Neural-network predictions for materials that may not exist (not first-principles results)

CsGaTe2 (C2/c), Ga–Cs antisite pair, charge: 0 by ML-r²SCAN -> antisite pair formation energy (nearby sites) 3.05 eV
Cs2UO2Cl4 (C2/m), Cl–U antisite pair, charge: 0 by ML-r²SCAN -> antisite pair formation energy (nearby sites) 6.49 eV